Estimates, from a fitted model

# ML-estimated mean atomic volume [Å³]; ML-estimated thermal conductivity κ [W/(cm K)]; ML-estimated melting temperature [K]; ML-estimated modulus of rigidity [GPa]
RhEuTl = 23.1, 0.134, 1236, 26.7
Sc₂SeO₂ = 14.38, 0.070, 2139, 67
BaP₂H₁₂O₁₂ = 9.95, 0.0092, 582, 13.8
Ag₅C₄EuN₂O₇Se = 15.00, 0.0088, 850, 15.9
Si2Rh (Fm-3m) = 14.67, 0.454, 1597, 45.9
InBH5OF4 = 11.13, 0.0111, 348, 5.7
Bi₃Cd₃Er₂S₆Br₉ = 27.3, 0.0058, 962, 14.2
Bi₄LiP₃O₁₄ (C2/c) = 13.20, 0.0152, 1263, 39.4